Within ML-DFT (r2SCAN), monoclinic V2AgBa3O9 in C2/m is found to have a mean electron mass of 5 electron masses.
Within ML-r2SCAN+U, monoclinic ZnMn8Si4O20 in Cm (remark: without LO-TO splitting) is found to have a top optical phonon of 1004 cm⁻¹.
amorphous Co64Ba16Si9B11 was studied in ML-DFT (r2SCAN) (remark: a learned potential made the glass), where its formation energy equals 0.0 eV/atom.
cubic magnesium aluminate (110) deposited on cubic potassium chloride (100) was studied in ML-r2SCAN+rVV10 with HSE06 band edges, where its valence offset (film less substrate) equals 0.4 eV.
monoclinic LiSO3Cl in C2/m was studied in ML-r2SCAN and r2SCAN+rVV10, where its static permittivity equals 4.1.
Within ML-DFT (r2SCAN), trigonal Zn2NaCsAs2 in P-3m1 is found to have a mean electron mass of 0.10 electron masses.
Within ML-DFT (r2SCAN), MgIr2 on c-BN(110) is found to have an interface energy of 3.7 J/m².
disilicon dinitride oxide (110) (sinoite type) covered by nickel(111) was studied in ML-r2SCAN+rVV10 with HSE06 band edges, where its electron barrier equals 4.3 eV.